Within ML-DFT (r2SCAN), F2Rh3Cu [R-3m] is found to have an interband contribution to ε2 at 0.5 eV of 49.
Sc2NiSi2 [P4/mbm] was studied in ML-DFT (r2SCAN), where its interband contribution to ε2 at 0.5 eV equals 32.9.
Within ML-DFT (r2SCAN), Co2CuAl [P4/mmm] is found to have an interband contribution to ε2 at 0.5 eV of 52.
Within ML-DFT (r2SCAN), CaPd2Sn2 [I4/mmm] is found to have an interband contribution to ε2 at 0.5 eV of 46.